Estimated by a model fitted to DFT

Calculations on the Be_In-Na_Ga complex in IGZO (P2/m) (modeled as an ordered alloy) with estimated HSE06 hybrid DFT (remark: shallow levels aren't counted) yield a (1+/0) CTL above the VBM of 0.53 eV.
With ML-predicted HSE06 hybrid DFT, we obtain for the Feᵢ-Liᵢ complex in periclase (magnesium oxide) (remark: shallow levels aren't counted) a (1+/0) CTL above the VBM of 6.4 eV.
With ML-HSE06 hybrid DFT, we obtain for the Mg_La-Zr_La complex in hexagonal lanthanum oxide (P3̄m1) (remark: shallow levels aren't counted) a (0/2-) CTL above the VBM of 4.88 eV.
With ML-HSE06 hybrid DFT, we obtain for the B_Hf-V_Zr complex in HZO (Pc) (modeled as an ordered alloy) (remark: shallow levels aren't counted) a (1-/2-) CTL above the VBM of 1.79 eV.